Estimates, from a fitted model

# ML-estimated hardness H [GPa]; ML-estimated melting temperature [kelvins]
K3GaTe3 0.93 917
MoBe2 12.1 2279
TiGe1.96Al0.04 5.8 1417
EuTi2Fe9Si7 11.5 1681
ZrB4 30.2 3102
Ni2Te 3.02 1267
Bi1.99Pb0.01Te3 1.12 862
HfGdPd 3.28 1585
AuSi2 6.9 1078
MnAlAg2 2.08 1219
EuDyCuS3 2.31 1531
Sr5Ga5Si 3.07 1212
Be0.1Mg0.9F2 4.16 1355
V3N5 (Cmcm, #63) 12.3 1692
SrZn(CS3)2 2.06 901
TmN2 15.8 1999
Pt0.97Au0.03 0.85 1928
NiAsIr 2.91 1462
Er3Ga5Te2O16 7.5 1564
Nb4AuC3 7.2 2444
Y0.1Sc0.9H1.88 4.70 1411
Ca0.8751Ce0.0559Mg2.061Al0.008 2.06 955
EuHo2NbO7 10.0 2241
AlPN3 24.5 1630
Fe2Ge 4.77 1242
Li2IrB3 11.2 1649
Ba3MgO4 4.83 1825
TbTl9S6 0.69 896
TbSe3 2.00 1374
Ba3BeTa2O9 10.3 2130
K2GeCo3 3.26 1018
HfZrTiAlV 6.3 1600